Neural-network predictions:

[ML-r2SCAN meta-GGA] CaLaAl [R-3m]: E_form = -0.2 eV per atom
[ML-r2SCAN+rVV10 with HSE06 band edges] Ag₂CdGeTeO₃ [Cm], vacant Ag site (remark: further charges may be stable): (-/0) thermodynamic transition level above the valence band edge = 0.2 eV
[an ML model of a dielectric-dependent hybrid + spin-orbit coupling] Ba0.5Sr0.5Ti0.5Ge0.5O3/LaAlO3 on Sr0.5Ca0.5HfO3(001) (remark: this method failed a lab check): conduction-band edge of LaAlO₃ above that of Ba₀.₅Sr₀.₅Ti₀.₅Ge₀.₅O₃ = 0.9 eV
[ML-RPBE] (211)-oriented NdNi₆ThS₈ surface [Pm-3]: Ead of O using RPBE = 0.0 eV
[ML-r2SCAN meta-GGA] (001)-oriented Ta₂WSb surface [P4₂/mmc]: work function = 4.0 eV
[ML-HSE06 hybrid DFT] PbHf₇O₁₅ [P2₁]: ε_inf = 4.4
[an ML model of a dielectric-dependent hybrid + spin-orbit coupling] BaTiO₃/BaHf₀.₂₅Ti₀.₇₅O₃ heterojunction (substrate: Sr₀.₅Pb₀.₅Hf₀.₇₅Ti₀.₂₅O₃(001)) (remark: this method failed a lab check): conduction-band edge of BaHf₀.₂₅Ti₀.₇₅O₃ above that of BaTiO₃ = 0.0 eV
[ML-r2SCAN with HSE06's shift] amorphous Si89Hf11 oxynitride with 49% N (remark: a learned potential made the glass; this method failed a lab check): predicted Tauc gap energy ET = 4.3 eV
[ML-r2SCAN meta-GGA] Cr [Im-3m], dilute solid solution of gold: enthalpy of solution from the pure element = 1.0 eV
[ML-r2SCAN meta-GGA] Ni₅Zn₄Ga [R-3m]: Drude plasma frequency = 5.9 eV
[ML-HSE06 + spin-orbit coupling] In₀.₄₃₇₅Ga₀.₅₆₂₅As₀.₆₂₅P₀.₃₇₅/AlP heterojunction (substrate: InP(110)) (remark: this method failed a lab check): valence-band edge of In₀.₄₃₇₅Ga₀.₅₆₂₅As₀.₆₂₅P₀.₃₇₅ above that of AlP = 0.6 eV
[ML-HSE06 hybrid DFT] InNiRhF₆ [C2/m]: ε_inf = 2.9
[an ML model of a dielectric-dependent hybrid + spin-orbit coupling] KTa0.5Sb0.5O3/K0.5Na0.5TaO3 on KNbO3(001) (remark: this method failed a lab check): valence-band edge of KTa₀.₅Sb₀.₅O₃ above that of K₀.₅Na₀.₅TaO₃ = -0.3 eV
[ML-r2SCAN meta-GGA] AlPb₅Te₈ [F-43m]: E_form = -0.3 eV per atom
[ML-DD-RSH-CAM] BeSiAs₂ [I-42d], N replacing Si (remark: further charges may be stable): (0/+) thermodynamic transition level above the valence band edge = 0.4 eV
[ML-r2SCAN+rVV10] (10-14)-oriented Ti₂ON surface [R-3m]: surface energy = 1.6 J/m²